Machine-learning estimates, not calculations

P63/mmc Hf(10-10) on I4/mcm SrS2(001) was studied in surrogate r²SCAN+rVV10 (remark: this method failed a lab check: work of separation), where its separation work equals 3.3 J/m².
a film of cubic ScS (100) on tetragonal CuAl2 (211) was studied in surrogate r²SCAN+rVV10, where its separation work equals 1.4 J/m².
Within surrogate r²SCAN+rVV10, Pbam Ti9Se2(010) on Fm-3m Rh(111) is found to have a separation work of 3.9 J/m².
Within surrogate r²SCAN+rVV10, a film of rhombohedral Ni3Se2 (10-11) on cubic LaPd3 (100) is found to have a separation work of 2.2 J/m².
Within surrogate r²SCAN+rVV10, Rh (001)/N-terminated Ti3AlN (001) (remark: this method has passed no lab check, and failed one on pairs that react) is found to have an ideal work of separation (W_sep) of 4.7 J/m².
a film of cubic GaAs (100) on orthorhombic Bi2Al4O9 (001) was studied in surrogate r²SCAN+rVV10, where its separation work equals 1 J/m².
Within surrogate r²SCAN+rVV10, a film of tetragonal Hf2Ge (101) on tetragonal TiH2 (101) is found to have a separation work of 2.3 J/m².
a film of tetragonal TaNi2 (110) on hexagonal Ni3N (0001) was studied in surrogate r²SCAN+rVV10, where its separation work equals 5.3 J/m².